crystal	symmetry	method	remark	result
Fe<sub>7</sub>TmAsP<sub>3</sub>	Pnma	ML-r²SCAN	-	rms Fermi velocity 1.49 ×10⁵ m/s
HfNb9V10Mo14	P3m1	ML-r²SCAN	-	mean interband ε2 from 800 to 2500 nm 48.1
a-AsSbSeS (atomic ratio As:Sb:Se:S = 10:43:9:38)	-	ML-r²SCAN+rVV10	a learned potential made the glass	mean coordination 2.6
Sr<sub>4</sub>SiAsSe<sub>2</sub>	R-3m	ML-r²SCAN+rVV10	-	hydrostatic bulk modulus 43 GPa
Zr<sub>2</sub>NiS<sub>4</sub>	Fd-3m	ML-r²SCAN	-	mean interband ε2 from 800 to 2500 nm 15.9
GaYCu<sub>6</sub>	Amm2	ML-r²SCAN	-	sunlight absorbed by an opaque piece 28.5 %
FeYBaO<sub>4</sub>	Pnma	ML-r²SCAN+U shifted to the HSE06 gap	-	refractive index at 589 nm (along c) 2.11
Zn<sub>6</sub>PdCu<sub>5</sub>	Cmmm	ML-r²SCAN	-	highest plasma frequency 8.64 eV
Zn<sub>3</sub>Sn<sub>3</sub>Ir<sub>2</sub>	Pmmm	ML-r²SCAN	-	interband ε2 (2 eV) 15.1
SnHfMgSe<sub>4</sub>	I-4	ML-r²SCAN+rVV10 and r²SCAN	-	size of hydrostatic d 0.80 pC/N
SiAs<sub>2</sub>	Pbam	ML-r²SCAN+rVV10 shifted to the HSE06 gap	-	refractive index at long wavelengths 3.24
Hg<sub>2</sub>MgS<sub>3</sub>(010) slab	Cmc2<sub>1</sub>	ML-r²SCAN+rVV10	-	tensile surface stress averaged over directions 0.02 N/m
SnZn<sub>2</sub>Sr<sub>3</sub>C	P4<sub>2</sub>nm	ML-r²SCAN	-	cohesive energy 2.98 eV/atom
Bi2TeS2	R-3m	ML-r²SCAN and r²SCAN+rVV10	-	reflectance below the gap 0.351
Pd<sub>2</sub>AgSr<sub>5</sub>	Pnnm	ML-r²SCAN	-	rms Fermi velocity 3.37 ×10⁵ m/s
double perovskite WMnPb<sub>2</sub>O<sub>6</sub>	Pnma	ML-r²SCAN+U	-	elastic constant (C44) 43.0 GPa
NaCuIn2O4	I-4	ML-r²SCAN + SOC	-	valence spin splitting coefficient α 0.1364 eV Å
GaNi<sub>2</sub>Ti	Cmcm	ML-r²SCAN	-	largest spin moment within a sphere 0.33 μB
Ag<sub>3</sub>In<sub>2</sub>Zn<sub>4</sub>Al<sub>16</sub>Ca	R-3m	ML-r²SCAN	-	reflectance (650 nm) 79.7 %
Hg<sub>19</sub>Sr<sub>5</sub>	I4/m	ML-r²SCAN	-	daylight through a 10 nm film 24.9 %
Sr<sub>3</sub>Ba<sub>2</sub>Rb<sub>6</sub>Cs<sub>4</sub>H<sub>20</sub>	P4/nmm	ML-HSE	-	electronic polarisability 56.3 Å³ per formula unit
Al<sub>5</sub>Sn<sub>4</sub>Ir<sub>8</sub>Ti<sub>9</sub>CsSi<sub>2</sub>	P3m1	ML-r²SCAN	-	largest atomic moment 0.283 μB
Hg<sub>4</sub>Cd<sub>6</sub>Nb<sub>6</sub>O<sub>23</sub>	P-1	ML-r²SCAN	-	electron polaron binding 140 meV
MgZnTe2	P-4m2	ML-r²SCAN	-	distance to the next valence band 0.000 eV